These calculated values have been blurred a little, so none is exact.

The metastable transition level below conduction band (+1/0) for O_i-O_i in 4H-SiC, according to approximate hybrid DFT (HSE06), is 3.5 eV.
The approximate hybrid DFT (HSE06) data give the metastable transition level below conduction band (0/-1) for Ga_Al-O_i in α-Al2O3 (R-3c) as about 3.69 eV.
Next is C_O-Cu_i in m-HfO2 (remark: C_O–Cu_i(+7) may not be converged; a level of C_O–Cu_i may be missing), where approximate hybrid DFT (HSE06) puts the metastable transition level below conduction band (+7/+6) at 3.1 eV.
In the approximate hybrid DFT (HSE06) description of C_O-H_i in bixbyite In2O3, the metastable transition level below conduction band (0/-1) is about 1.19 eV.
The approximate hybrid DFT (HSE06) metastable transition level below conduction band (-2/-3) for Mg on Ti's site next to N on O's site in anatase TiO2 (I41/amd) is 1.67 eV.
According to approximate hybrid DFT (HSE06), the metastable transition level below conduction band (+6/+5) for S_O-Li_i in baddeleyite-type HfO2 (remark: S_O–Li_i(+5) may not be converged; a level of S_O–Li_i may be missing) equals 5.07 eV.
Here the metastable transition level below conduction band (0/-1) for C_Si-C_Si in β-Si3N4 (P63/m) is given by approximate hybrid DFT (HSE06) as 2.5 eV.
Method: approximate hybrid DFT (HSE06); property: metastable transition level below conduction band (-6/-7); structure: C on Si's site next to O on N's site in beta-Si3N4 (P63/m) (remark: C_Si–O_N(-7) can rearrange into a lower defect; the host may rearrange around C_Si–O_N(-7); C_Si–O_N(-7) may not be converged; some electrons of C_Si–O_N(-7) may be the host's own); value: 0.4 eV.
Our approximate hybrid DFT (HSE06) estimate of the metastable transition level below conduction band (-1/-2) for F_O-V_Ti in tetragonal SrTiO3 (I4/mcm) (remark: sensitive to the host's soft mode; the perfect host can distort, which the reference lacks; F_O–v_Ti can rearrange into a lower defect) is about 2.1 eV.
The approximate hybrid DFT (HSE06) value of the metastable transition level below conduction band (+3/+2) for In_Cd-V_Te in zinc-blende CdTe is about 1.0 eV.
In this work, the metastable transition level below conduction band (0/-1) for In_Sn-V_O in α-SnO at the approximate hybrid DFT (HSE06) level is about 0.48 eV.
Entry for C_O-V_O in monoclinic ZrO2 (P21/c) (remark: C_O–v_O(+8) is lower with its parts further apart; the host may rearrange around C_O–v_O(+8); C_O–v_O(+8) may not be converged): approximate hybrid DFT (HSE06) metastable transition level below conduction band (+8/+7) = about 2.53 eV.
For C_O-Ta_Hf in ferroelectric orthorhombic HfO2, the approximate hybrid DFT (HSE06) metastable transition level below conduction band (+1/0) is 3.93 eV.
Within the approximate hybrid DFT (HSE06) approximation, the metastable transition level below conduction band (-1/-2) for La_Al-O_i in alpha-Al2O3 (R-3c) takes the value 4.09 eV.
System: Li_Ga-Li_Ga in beta-Ga2O3; functional: approximate hybrid DFT (HSE06); metastable transition level below conduction band (-1/-2): 2.12 eV.
In the approximate hybrid DFT (HSE06) description of Li_Al-H_i in wurtzite AlN, the metastable transition level below conduction band (-2/-3) is about 1.87 eV.
Based on approximate hybrid DFT (HSE06), the metastable transition level below conduction band (0/-1) for Ge_Al-Mg_Al in alpha-Al2O3 (R-3c) is estimated at about 2.03 eV.
In the approximate hybrid DFT (HSE06) description of V_Zr in ordered Hf0.5Zr0.5O2 (Pc, ordered alloy structure) (remark: v_Zr can rearrange into a lower defect), the metastable transition level below conduction band (-2/-3) is about 3.80 eV.
